Estimates from a network trained on simulations for real and hypothetical materials (not calculations).

Formula & Symmetry & Functional & εs \\
\hline
CaGe2MnO5 & P-1, No. 2 & ML-r2SCAN+U and HSE06 & 11 \\
CaO6Si2V & C2/c, No. 15 & ML-r2SCAN+U and HSE06 & 8 \\